Estimates, from a fitted model

# ML-estimated direct band gap [eV]; ML-estimated band gap [eV]; ML-estimated mean atomic volume [Å³]; ML-estimated heat of formation [eV/atom]
Ba2Ca3CuF12: 5.33 4.6 14.73 -3.83
Ge3As3Ir: 1.11 0.8 19.22 -0.34
RbAlAgS3: 3.38 2.8 25.7 -1.09
BiSF: 2.36 1.7 20.1 -1.30
Ba2Os2Te7: 0.60 0.38 30.5 -0.67
TeS2: 1.88 1.8 26.2 0.00
Rh(SiP)3 (P21): 1.82 1.7 16.42 -0.52
InO: 2.27 1.7 17.51 -1.59
GdCuO3: 1.53 1.1 11.28 -2.26
Ge0.92N0.08: 0.75 0.61 20.5 0.02
Sr3Ag2Sn2Se8: 1.81 1.6 26.8 -1.13
Al0.61Ga1.39O3: 5.87 5.6 9.89 -2.63
Hg3As2S6: 2.18 2.1 23.5 -0.21
H18Bi2C3N3Cl9: 3.91 3.0 14.22 -0.53
ZrZnN2: 3.36 2.5 12.35 -1.17
LuBr3 (R-3): 5.27 5.2 33.0 -2.12